tetragonal RuZr2SrSb (No. 129) | ML-r2SCAN | width of hyperbolic range 0.00 eV
InAs/In0.5Ga0.5As on InAs(110) | ML-HSE06 with spin–orbit coupling | predicted second layer's gap 0.28 eV
CsCa2Br5 (Cmcm) | ML-r2SCAN+rVV10 | distance to the next valence band 0.00 eV
Sr2Zn9In2SnRh3 (I4mm) | ML-r2SCAN | reflectance (633 nm) 61 %
orthorhombic NiIr7 (No. 31) | ML-r2SCAN | resistivity times mean free path 7 ×10⁻¹⁶ Ω m²
cubic ScB3Cl12 (No. 226) | ML-r2SCAN shifted to the HSE06 gap | onset of direct absorption at 10 per μm 5.1 eV
AgNiIrF6 (P42nm) | ML-r2SCAN | log moment slope with log volume 0.0
orthorhombic CuYSrSeS2 (No. 63) | ML-r2SCAN+rVV10 | isochoric specific heat at 298 K 0.37 J/(g K)